These calculated values have been blurred a little, so none is exact

Hf migration by the interstitial mechanism in La2O3 (space group P-3m1) (hexagonal, charge +2, unpaired electrons: 2) was studied in approximate r²SCAN (remark: The lowest form's or the saddle's largest moves, in the smaller cell and then in HSE06, add up to over 0.8 Å, so HSE06's value is less sure), where its migration barrier in the (0 0 1) plane equals 1.77 eV.
A defect pair of a Ga atom occupying a Si lattice site and a vanadium atom occupying a Si lattice site in 4H-carborundum was studied in approximate HSE, where its (0/−) defect level above the top of the valence band equals 1.84 eV.
Interstitial Ge diffusion in gallium monophosphide (GaP) (space group F-43m, no. 216) (zinc-blende, neutral charge state) was studied in approximate HSE, where its 3D migration energy barrier Em equals 0.73 eV.
Within approximate HSE, the (Ge_{Zr} + Ti_{Zr}) complex in monoclinic zirconium oxide (space group P21/c, no. 14) is found to have a (0/2−) defect level below the bottom of the conduction band of 1.98 eV.
Within approximate HSE, the (Be_{Al} + Va_{Al}) complex in zinc blende aluminium arsenide (remark: Be_Al–v_Al can rearrange into a lower defect; v_Al can rearrange into a lower defect) is found to have an association energy ((Be_{Al}–Va_{Al})²⁻ formed from Be_{Al}⁻ + Va_{Al}⁻, > 0 is attractive) of -0.2 eV.
Si on Hf's site next to interstitial H in monoclinic HfO2 (space group P21/c) was studied in approximate HSE, where its (+/−) defect level above the top of the valence band equals 3.92 eV.
Within approximate HSE, La on Al's site next to Mg on Al's site in α-Al2O3 (space group R-3c) (remark: the host may rearrange around La_Al–Mg_Al(+1)) is found to have a (2+/+) defect level above the top of the valence band of 0.3 eV.
The (B_{Al} + Ge_{Al}) complex in wurtzite aluminium nitride (space group P63mc, no. 186) was studied in approximate HSE, where its (+/−) defect level above the top of the valence band equals 4.31 eV.
Within approximate HSE, the (C_{Ge} + S_{Ge}) complex in diamond-cubic germanium is found to have a (+/0) defect level above the top of the valence band of -0.1 eV.
Within approximate HSE, the (Fe_{Ga} + Si_{Ga}) complex in beta-gallia (space group C2/m, no. 12) is found to have an association energy ((Fe_{Ga}–Si_{Ga})⁰ formed from Fe_{Ga}⁻ + Si_{Ga}⁺, > 0 is attractive) of 0.42 eV.
The (Sn_{Si} + Va_{Si}) complex in α-quartz silicon(IV) oxide (space group P3221, no. 154) was studied in approximate HSE (remark: Sn_Si–v_Si(0) may not be converged; Sn_Si–v_Si can rearrange into a lower defect), where its association energy ((Sn_{Si}–Va_{Si})⁰ formed from Sn_{Si}⁰ + Va_{Si}⁰, > 0 is attractive) equals 1.48 eV.
Al on C's site next to S on C's site in C (space group Fd-3m) was studied in approximate HSE, where its association energy ((Al_{C}–S_{C})⁻ formed from Al_{C}⁻ + S_{C}⁰, > 0 is attractive) equals 0.54 eV.
Within approximate r²SCAN, Al migration by the interstitial mechanism in CdTe (space group F-43m) (zinc-blende, charge +1) is found to have a 3D migration energy barrier Em of 0.58 eV.
Within approximate HSE, the (W_{Mo} + Va_{S}) complex in 2H-molybdenum(IV) sulfide is found to have an association energy ((W_{Mo}–Va_{S})⁰ formed from W_{Mo}⁰ + Va_{S}⁰, > 0 is attractive) of 0.53 eV.
Within approximate HSE, the (Nb_{Ti} + Va_{O}) complex in antiferrodistortive strontium titanium oxide (remark: sensitive to the host's soft mode; the perfect host can distort, which the reference lacks) is found to have an association energy (neutral defects, > 0 is attractive) of -1.39 eV.
Within approximate HSE, Al on Zn's site next to Cl on S's site in zinc-blende ZnS (space group F-43m) (remark: Al_Zn–Cl_S(+2) is lower with its parts further apart) is found to have an association energy ((Al_{Zn}–Cl_{S})²⁺ formed from Al_{Zn}⁺ + Cl_{S}⁺, > 0 is attractive) of -0.63 eV.
Within approximate HSE, the (Zr_{In} + Va_{In}) complex in bixbyite indium sesquioxide is found to have an association energy (neutral defects, > 0 is attractive) of 1.09 eV.
Interstitial Ca diffusion in scandium(III) oxide (Sc2O3) (space group Ia-3, no. 206) (bixbyite, 2+ charge state) was studied in approximate HSE, where its 3D migration energy barrier Em equals 2.47 eV.
The (Hf_{In} + Va_{Ga}) complex in indium gallium zinc oxide (InGaZnO4) (space group P2/m, no. 10) (an ordered alloy) was studied in approximate HSE (remark: Hf_In–v_Ga can rearrange into a lower defect), where its (−/2−) defect level below the bottom of the conduction band equals 1.23 eV.
Within approximate HSE, the (Va_{O} + Va_{O}) complex in cubic yttrium(III) oxide is found to have an association energy (neutral defects, > 0 is attractive) of 0.48 eV.
Within approximate HSE, interstitial F diffusion in titanium(IV) oxide (TiO2) (space group P42/mnm, no. 136) (rutile, 1- charge state) (remark: In r2SCAN a form with the displaced host atom further from the guest, or the host further rearranged, lies up to 0.2 eV below the lowest compact form) is found to have a migration energy barrier along the [0 0 1] direction of 0.61 eV.
Within approximate HSE, the (C_{N} + P_{Si}) complex in disilicon dinitride oxide (Si2N2O) (space group Cmc21, no. 36) is found to have a (+/0) defect level above the top of the valence band of 1.63 eV.
Within approximate HSE, the (As_{Ge} + Ga_{Ge}) complex in rutile germanium oxide (space group P42/mnm, no. 136) is found to have an association energy (neutral defects, > 0 is attractive) of 3.61 eV.
Within approximate r²SCAN, interstitial As diffusion in indium monophosphide (InP) (space group F-43m, no. 216) (zinc-blende, 1+ charge state) (remark: The lowest form's or the saddle's largest moves, in the smaller cell and then in HSE06, add up to over 0.8 Å, so HSE06's value is less sure) is found to have a 3D migration energy barrier Em of 0.68 eV.